Surrogate-model predictions

| compound | functional | remark | result |
|---|---|---|---|
| YGe3 (001) [Cmcm] on a SrIn2P2 (0001) [P6_3/mmc] substrate | ML-r2SCAN+rVV10 | this method failed a lab check: work of separation | interface separation energy 2 J/m2 |
| RuB2 (001) [Pmmn] on a Ti2AlN (10-10) [P6_3/mmc] substrate | ML-r2SCAN+rVV10 | - | interface separation energy 3.5 J/m2 |
| P6/mmm HfB2(10-11) on Cmcm YSi(010) | ML-r2SCAN+rVV10 | - | interface separation energy 2.9 J/m2 |
| NiS (11-20) [R3m] on a CaTi2O4 (021) [Cmcm] substrate | ML-r2SCAN+rVV10 | - | interface separation energy 3.3 J/m2 |
| Sb2Te (0001) [P-3m1] on a CuAl2 (211) [I4/mcm] substrate | ML-r2SCAN+rVV10 | - | interface separation energy 0.9 J/m2 |
| KCl (100) [Fm-3m] on a Rb2SnCl6 (100) [Fm-3m] substrate | ML-r2SCAN+rVV10 | - | interface separation energy 0.2 J/m2 |
| Nb (110) [Im-3m] on a Ba3In2O6 (001) [I4/mmm] substrate | ML-r2SCAN+rVV10 | this method failed a lab check: work of separation | interface separation energy 1.6 J/m2 |
| P-3m1 Tm2O2S(0001) on P212121 ZnO2H2(010) | ML-r2SCAN+rVV10 | - | interface separation energy 1.2 J/m2 |
| P21/c Ca3WO6(001) on P-4m2 AlInAs2(112) [zincblende (110)] | ML-r2SCAN+rVV10 | - | interface separation energy 1.2 J/m2 |
| Ti3SiC2 (0001) [P6_3/mmc] on a LuMg (100) [Pm-3m] substrate | ML-r2SCAN+rVV10 | - | interface separation energy 3.7 J/m2 |
| Im-3m Nb(100) on C2/m Ga4GeO8(001) | ML-r2SCAN+rVV10 | this method failed a lab check: work of separation | interface separation energy 2.8 J/m2 |
| film of Sr (001) on Mo-terminated cubic perovskite-structured SrMoO3 (001) | ML-r2SCAN+rVV10 | this method has passed no lab check, and failed one on pairs that react | work of interfacial separation per unit area 1.6 J/m2 |